Approximate values from a learned model (not calculations).

| Formula | Space group | Case | Functional | Remark | Electron affinity [eV] |
|---|---|---|---|---|---|
| LaGd6BiI4Cl4O8 | I41 | (130) surface, from the bulk band edges | ML-HSE06 | - | 2.54 |
| (100)-oriented Cs3NiCl5 surface | I4/mcm | from the bulk band edges | ML-r²SCAN+U+rVV10 | - | 2.95 |
| (112)-oriented Sr3MgZn5In3O13 surface | P1 | from the bulk band edges | ML-HSE06 | - | 3.04 |
| MgSnSbP | Cc | (001) surface, from the bulk band edges | ML-r²SCAN+rVV10 | - | 3.84 |
| (101)-oriented In2WO6 surface | P-42m | from the bulk band edges | ML-HSE06 | - | 4.58 |
| (110)-oriented CsVGa2O6 surface | Pmn21 | from the bulk band edges | ML-HSE06 | - | 2.61 |
| (110)-oriented Dy2NCl3 surface | Pbcn | from the bulk band edges | ML-HSE06 | 4f levels left out | 2.43 |
| (0001)-oriented MnCdVF6 surface | P-31c | from the bulk band edges | ML-r²SCAN+U | - | 3.19 |
| Sr2O(BO3) | P21/c | (11-1) surface, from the bulk band edges | ML-HSE06 | - | 0.64 |
| (001)-oriented Y4Lu2ZnGe2S14 surface | P-1 | from the bulk band edges | ML-r2SCAN | - | 3.88 |
| (001)-oriented Sr2CaAs2 surface | Ibam | from the bulk band edges | ML-HSE06 | - | 1.55 |
| (010)-oriented Zn3(PO4)2 surface | P-1 | from the bulk band edges | ML-HSE06 | - | 3.22 |
| (111)-oriented K2PtCl4 surface | P4/mmm | from the bulk band edges | ML-r²SCAN+rVV10 | - | 3.94 |
| (10-14)-oriented GdCoO3 surface | R-3c | from the bulk band edges | ML-r2SCAN | - | 4.80 |
| (10-1)-oriented Mg5NiS6 surface | C2/m | from the bulk band edges | ML-r²SCAN+U | - | 3.27 |
| (10-12)-oriented CaZn2Sb2 surface | P-3m1 | from the bulk band edges | ML-r²SCAN+rVV10 | - | 3.71 |
| BaGa4O7 | C2/c | (31-1) surface, from the bulk band edges | ML-HSE06 | - | 3.06 |
| (001)-oriented Mg4As2O surface | I4/mmm | from the bulk band edges | ML-r²SCAN+rVV10 | - | 2.75 |
| (211)-oriented NaLi7Y4Sc4C8 surface | P23 | from the bulk band edges | ML-r2SCAN | - | 1.94 |
| (110)-oriented Cu2ZnGeSe2S2 surface | Fmm2 | from the bulk band edges | ML-r2SCAN | - | 4.91 |
| (101)-oriented NaCoPdO4 surface | Imma | from the bulk band edges | ML-r²SCAN+U | - | 2.84 |
| (10-1)-oriented In2Se5 surface | C2/m | from the bulk band edges | ML-r²SCAN+rVV10 | - | 4.48 |
| (110)-oriented Ag3AsS4 surface | Pmn21 | from the bulk band edges | ML-r2SCAN | - | 4.85 |
| (100)-oriented InAl3P4 surface | P-43m | from the bulk band edges | ML-r2SCAN | - | 3.62 |
| (001)-oriented inverse spinel NiGa2O4 surface | Imma | from the bulk band edges | ML-HSE06 | - | 6.03 |
| (001)-oriented Ag2Al2Se3S surface | C2 | from the bulk band edges | ML-HSE06 | - | 3.89 |
| (100)-oriented BeTiO3 surface | P4mm | from the bulk band edges | ML-r2SCAN | - | 4.30 |
| (011)-oriented SrTi(AsO4)2 surface | P-1 | from the bulk band edges | ML-r2SCAN | - | 4.94 |
| (010)-oriented RbNaTlVS4 surface | Fddd | from the bulk band edges | ML-HSE06 | - | 3.51 |
| (110)-oriented Sc2(SO4)3 surface | Cmce | from the bulk band edges | ML-HSE06 | - | 3.37 |
| (110)-oriented Zn3(SbO4)2 surface | C2/c | from the bulk band edges | ML-r2SCAN | - | 5.70 |
| (001)-oriented Sr3GeO surface | I4/mcm | from the bulk band edges | ML-r²SCAN+rVV10 | - | 1.98 |